Surrogate-model predictions

Compound  Space group  System  Functional  Migration barrier [eV]
α-quartz GeO2  -  interstitial Cu (Cu_i) diffusion, neutral  ML-predicted DFT-r2SCAN  0.25
Si  Fd-3m  Hf migration by the interstitial mechanism, diamond-cubic, charge +4  estimated DFT-r2SCAN  1.72
LiTaO3  R3c  Se migration by the vacancy mechanism, rhombohedral, on O's site, paired with a vacancy of O, charge +2  surrogate DFT-HSE06  2.37
ZnO  -  migration of the Ba_Zn–V_Zn pair, -2 charge state  surrogate DFT-r2SCAN  1.65
zincblende ZnS  -  interstitial As (As_i) diffusion, neutral  surrogate DFT-r2SCAN  0.7
AlAs  -  interstitial Mo (Mo_i) diffusion, neutral  estimated DFT-HSE06  1.62
corundum Al2O3  -  interstitial Mn (Mn_i) diffusion, +2 charge state  ML-DFT-r2SCAN  3.3
diamond-cubic C  -  migration of the Al_C–V_C pair, +1 charge state  ML-DFT-r2SCAN  8.78
bixbyite Sc2O3  -  migration of the S_O–V_O pair, neutral  ML-DFT-HSE06  3.18
InP  -  interstitial W (W_i) diffusion, +2 charge state  estimated DFT-r2SCAN  1.17
NiSi2  Fm-3m  Sn migration by the vacancy mechanism, fluorite-type, on Si's site, paired with a vacancy of Si  surrogate DFT-r2SCAN  1.75
CdTe  -  interstitial F (F_i) diffusion, +1 charge state  surrogate DFT-HSE06  1.33
SiC  F-43m  Ta migration by the interstitial mechanism, 3C, charge +3  surrogate DFT-r2SCAN  2.18
zincblende BAs  -  interstitial Pd (Pd_i) diffusion, neutral  surrogate DFT-r2SCAN  1.08
fluorite-type CoSi2  -  migration of the Ga_Si–V_Si pair  estimated DFT-r2SCAN  1.94
GaP  F-43m  Pd migration by the interstitial mechanism, zinc-blende, charge 0  ML-DFT-r2SCAN  0.44